Estimated by a model fitted to DFT

Formula, Case, Theory, Binding energy (positive if they attract) (between neutral defects) [eV]
CuAu-I ordered InGaAs2, "nearest-neighbour pair of the Sc_In substitutional defect and Al occupying one Ga site, an ordered alloy", ML-predicted HSE06, -0.04